monoclinic Mg13Ni4VO18 (magnesium nickel vanadium oxide) (C2/m, no. 12), (11-2) surface plane, from the bulk band edges | ML-r2SCAN+U | ionization potential (IP) 2.82 eV